amorphous Nb66Y34 oxide by ML-r2SCAN+rVV10 (remark: a learned potential made the glass) -> energy of formation from the elements -3.2 eV atom⁻¹
amorphous (HfO2)0.54(SiO2)0.35(SrO)0.11 by ML-r2SCAN+rVV10 (remark: a learned potential made the glass) -> energy of formation from the elements -3.4 eV atom⁻¹